Rough figures, taken from calculations and perturbed at random.

The approximate r²SCAN number for the E(d = 4.52 Å) − E(nearest pair) for q = -1 (lowest found) of Hf on Zr's site next to N on O's site in monoclinic ZrO2 (P21/c) is about -0.01 eV.
In the case of Al- or Ga-site Mn at the Al0.5Ga0.5As-on-GaAs(001) interface (1.56×10¹⁴ per cm²), the E(Ga site, 2nd GaAs atomic layer) − E(main interface site) from approximate HSE06 is about 0.04 eV.
When In0.8125Al0.1875P/GaAs0.625P0.375 on AlAs(001) is treated with approximate HSE06 with spin–orbit coupling, the band offset CBM(second layer) − CBM(first layer) is 0.05 eV.
[approximate r²SCAN] The energy change on moving the impurity from the main interface site to the In site in the bulk of In0.5Ga0.5P for Fe_Al, Fe_Ga or Fe_In at the In0.5Al0.5P/In0.5Ga0.5P(001) interface (1.55×10¹⁴ per cm²) is about 0.04 eV.
With approximate HSE06, the (+1/0) defect level above the top of the valence band for oxygen in an interstitial position neighboring a substitutional beryllium impurity at the silicon site in 4H-SiC (P6_3mc) (remark: Be_Si–O_i can rearrange into a lower defect; at or just beyond a band edge in HSE06) is about 0.3 eV.
The E_bind (n-type limit, EF = Ec, positive = bound) obtained with approximate HSE06 for a substitutional carbon impurity at the arsenic site neighboring a substitutional beryllium impurity at the boron site in cubic BAs (F-43m) is -0.02 eV.
With exchange and correlation described by approximate r²SCAN, the migration energy in the (0 0 1) plane for interstitial hydrogen diffusion in bulk 2H-MoS2 (1- charge state) is about 0.03 eV.
